| formula | symmetry | case | functional | remark | result |
|---|---|---|---|---|---|
| amorphous B93W7 oxide | - | - | ML-r2SCAN+rVV10 | a learned potential made the glass | density 2.41 g/cm³ |
| Al3Ni6CF3 | P4/mmm | - | ML-r²SCAN | - | plasma frequency 3.02 eV |
| SrVO2(SeO3)F | Pbca | C substitutional on O | ML-HSE06 | further charges may be stable | transition level above valence band (+1/0) 2.98 eV |
| crystalline Ti3Ta gate electrode on amorphous alumina | - | - | ML-r²SCAN | a learned potential made the glass; this method failed a lab check | effective work function 3.75 eV |
| monoclinic magnesium metagermanate (110)/rhombohedral RbLaO2(10-14) junction | - | - | ML-r2SCAN+rVV10 | this method failed a lab check | work of separation 0.83 J/m² |
| Y2ScRu2 | C2/c | Y_Ru–Ru_Y double antisite, charge: 0 | ML-r²SCAN | - | energy to exchange two nearby atoms 3.02 eV |
| (01-12)-oriented Mg4As2O9 surface | P-3c1 | - | ML-r²SCAN | - | ionization potential 6.34 eV |
| RbSrO2 | Cmcm | - | ML-r²SCAN | - | electronic permittivity by r2SCAN 3.05 |
| ScGa2Co2Pd10Pt | P4/mmm | - | ML-r2SCAN+rVV10 | - | shear modulus 68 GPa |
| zincblende scandium phosphide | - | Zn substitutional on Sc | an ML model of the study of a defect (r2SCAN, against HSE06's band edges) | further charges may be stable | defect's formation energy in mid-gap, under the growth that favours it 0.85 eV |
| Ba2TeBr2 | Pnma | (013) surface | ML-r2SCAN+rVV10 | - | surface energy 0.39 J/m2 |
| amorphous B52Ti27Hf21 oxide | - | - | ML-r2SCAN+rVV10 | a learned potential made the glass | formation energy -3.02 eV/atom |
| Cs3La2AuCu4 | P21/m | - | ML-HSE06 | - | estimated band gap 0.00 eV |
| strontium stannate | Pm-3m | Sr diffusing interstitially, ion charge: 2, path: the easiest | ML-r2SCAN on a learned potential's paths | - | migration barrier 1.05 eV |
| a-Ti0.58Zr0.32Sc0.1Ox | - | - | ML-r2SCAN+rVV10 | a learned potential made the glass | Young's modulus 131 GPa |
| monoclinic gallium oxide (100) with a monoclinic tricalcium tungstate (10-1) overlayer | - | - | ML-r2SCAN+rVV10 with HSE06 band edges | - | valence offset (film less substrate) 0.16 eV |
| Fm-3m Ag(111) on Fm-3m BaO(100) | - | - | ML-r2SCAN+rVV10 | this method failed a lab check | work of separation 0.64 J/m² |
| Sr4TiN4 | P-1 | (1-12) surface | ML-r²SCAN | - | surface energy 0.85 J/m2 |
| Y6PtGe | F4132 | - | ML-r²SCAN | - | formation energy -0.61 eV/atom |
| (0001)-oriented Zr2N2O surface | P63/mmc | from the bulk band edges | ML-r²SCAN | - | ionization potential 6.03 eV |
| Y5AgMgBi | Fmmm | neutral vacancy on the Bi sublattice, Bi-rich | ML-r²SCAN | - | formation energy 3.65 eV |
| YTa4N4 | C2/m | (31-2) surface | ML-r2SCAN+rVV10 | - | work function 2.97 eV |
| monolayer GeSe on NiSi2(110) | - | - | ML-r2SCAN+rVV10 | - | unrelaxed work of separation 0.72 J/m² |
| cubic copper disulfide (100) on a cubic carbon(110) substrate, fit 3 | - | - | ML-r2SCAN+rVV10 with HSE06 band edges | this method failed a lab check | electron barrier 3.70 eV |
| monolayer gallium(II) sulfide on an AuIn2(111) electrode | - | - | ML-r2SCAN+rVV10 with HSE06 band edges | this method failed a lab check | electron barrier 0.60 eV |
| BeSiSb2 | I-42d | - | ML-DD-r2SCANH with spin-orbit coupling | - | estimated band gap 0.90 eV |
| Rh2HfGa | I4/mmm | (101) surface | ML-RPBE | - | adsorption energy of OH by RPBE -0.95 eV |
| lithium zinc silicate | Pnma | at 300 K | ML-r²SCAN | - | isotopically pure lattice thermal conductivity 10.8 W/(m K) |
| SrCaZnF6 | P-31c | - | ML-r²SCAN | - | static dielectric constant 7.2 |
| Y3Zn3PtAl2 | P-62m | - | ML-r²SCAN | - | bulk modulus 87 GPa |
| trigonal platinum diselenide (0001)/trigonal zirconium disulfide (0001) junction | - | - | ML-r2SCAN+rVV10 | this method failed a lab check | work of separation 0.31 J/m² |
| HgCaSe2 | Pna21 | Se self-interstitial | ML-HSE06 | further charges may be stable | transition level above valence band (+1/0) 0.51 eV |